Machine-learning estimates, not calculations

compound; space group; case; theory; remark; result
3C-silicon carbide; -; oxygen substitutional on carbon next to a beryllium substitutional on silicon; estimated DFT-HSE06; shallow levels aren't counted; transition level above valence band (+1/0) 0.04 eV
IGZO (InGaZnO4); P2/m, monoclinic; oxygen self-interstitial next to a calcium substitutional on indium, an ordered alloy; estimated DFT-HSE06; shallow levels aren't counted; transition level above valence band (+2/+1) 0.1 eV
α-alumina; -; strontium substitutional on aluminum next to a chlorine substitutional on oxygen; ML-DFT-HSE06; shallow levels aren't counted; transition level above valence band (+2/+1) 0.48 eV
cubic yttrium oxide; Ia-3, cubic; sodium substitutional on yttrium next to a carbon substitutional on oxygen; ML-DFT-HSE06; shallow levels aren't counted; transition level above valence band (-1/-2) 4 eV
diamond (carbon); -; copper in an interstitial position next to germanium at a substitutional site; ML-predicted DFT-HSE06; shallow levels aren't counted; transition level above valence band (0/-1) 4.21 eV
wurtzite ZnO; P63mc; Sn on Zn's site next to interstitial N; ML-estimated DFT-HSE06; shallow levels aren't counted; transition level above valence band (+2/+1) 0.46 eV
2H-molybdenum disulfide; P63/mmc, hexagonal; indium substitutional on molybdenum next to a chlorine substitutional on sulfur; estimated DFT-HSE06; shallow levels aren't counted; transition level above valence band (0/-1) 0.01 eV
w-aluminum nitride; -; zirconium substitutional on aluminum next to a barium substitutional on aluminum; estimated DFT-HSE06; shallow levels aren't counted; transition level above valence band (+1/0) 1.15 eV